Estimates, from a fitted model

Columns: ML-estimated thermal conductivity [W/(m K)]; ML-estimated formation enthalpy [eV/atom]; ML-estimated shear modulus [GPa]
rhombohedral BaGa₂GeS₅.₄Se₀.₆ [R3] = 0.82, -1.16, 21.7
Cd₀.₈₆Mn₀.₁₄Te = 1.66, -0.50, 13.4
Sr₃N₂ (strontium nitride) = 2.41, -0.70, 27.1
Ag₂Si(AsS₃)₂ = 0.52, -0.35, 13.2
Mg2Sn0.2C0.8 = 6.9, -0.10, 71
HgGa₂O₄ = 4.25, -1.72, 47.5
Cd₀.₆Mn₀.₄Te = 1.47, -0.50, 13.2
AgSmO₂ = 4.83, -2.42, 29.6